Surrogate-model predictions

At the ML-HSE06 level, a complex of a magnesium atom occupying a tin site and silicon in place of one tin atom in rutile SnO2 (remark: shallow levels aren't counted) shows a CBM-referenced depth of ε(-1/-2) of 1.2 eV.
According to estimated HSE06, a complex of C on the Sc site and a vacant Sc site in cubic Sc2O3 [Ia-3] (remark: shallow levels aren't counted) has a charge transition level (+1/-2) below the conduction band minimum of 4.04 eV.
At the ML-predicted HSE06 level, the N_O substitutional defect and an extra Ni atom between lattice sites side by side in baddeleyite (ZrO2) (remark: shallow levels aren't counted) shows a +6/+5 thermodynamic level below the CBM of 4.12 eV.
According to surrogate HSE06, the Hf_Ga-O_P complex in zinc-blende GaP [F-43m] (remark: shallow levels aren't counted) has a transition level below conduction band (+2/0) of 1.44 eV.
According to ML-estimated HSE06, In on Hf's site next to interstitial Cr in Hf0.5Zr0.5O2 in hafnia's polar orthorhombic form, with Hf and Zr in alternate (001) planes (remark: shallow levels aren't counted) has an energy of the -2/-3 transition below the conduction band bottom of 0.32 eV.
At the ML-predicted HSE06 level, the nearest-neighbour pair of substitutional Fe on the Ga site and Ga at a site normally held by As in zinc-blende GaAs (remark: shallow levels aren't counted) shows a E_C − ε(+1/0) of 1.08 eV.
According to ML-HSE06, a complex of Cl replacing a S atom and F on the S site in 2H-MoS2 (remark: shallow levels aren't counted) has a distance of the +1/0 level below the conduction band of 0.82 eV.
According to surrogate HSE06, one As atom in place of a host Hf atom adjacent to a vacant O site in monoclinic HfO2 (remark: shallow levels aren't counted) has a charge transition level (0/-1) below the conduction band minimum of 1.85 eV.
According to estimated HSE06, Cd on Hf's site next to interstitial Cu in hafnon (HfSiO4) (remark: shallow levels aren't counted) has a depth of the +2/+1 level below the CBM of 7.14 eV.
According to ML-predicted HSE06, Mg at a Ge site paired with Y at a Ge site in alpha-quartz GeO2 [P3121] (remark: shallow levels aren't counted) has a depth of the -1/-2 level below the CBM of 1.64 eV.
At the ML-predicted HSE06 level, the Hf_Si-P_Si pair in β-Si3N4 (remark: shallow levels aren't counted) shows a ε(+1/-1) measured down from the conduction band edge of 2.15 eV.
At the ML-predicted HSE06 level, antimony at a carbon site beside phosphorus substituting for silicon in 4H-SiC [P63mc] (remark: shallow levels aren't counted) shows a depth of the +2/0 level below the CBM of 0.5 eV.